K₂ZnTe₂ (Ibam, no. 72), Teᵢ center, in the growth that favours it most by ML-r2SCAN+rVV10 with HSE06 band edges (remark: further charges may be stable) → formation energy for EF in the middle of the band gap 1.24 eV
Zn2Sn5H2 (Cm) by ML-r2SCAN+D4 → E_f 0.08 eV per atom
praseodymium oxide bromide (PrOBr) (P4/nmm, no. 129), (102) surface, from the bulk band edges by ML-r²SCAN (remark: 4f levels left out) → VBM depth below vacuum 6.38 eV
BeAl₄Sb₄Te (112̄0) (R3m, no. 160) by ML-r2SCAN+rVV10 → γ_surf 0.71 J/m2